Machine-learning estimates, not calculations

CoSi2 (Fm-3m), Cr migration by the vacancy mechanism, fluorite-type, on Co's site, paired with a vacancy of Co by ML-DFT-r2SCAN => migration barrier 2.57 eV
α-Al2O3 (R-3c), P at the O position paired with Ta at the Al position (P_O–Ta_Al) by ML-predicted DFT-HSE06 => pairing energy for P_O[5+] + Ta_Al[2+] ⇌ (P_O–Ta_Al)[7+] (positive means attraction) -2.75 eV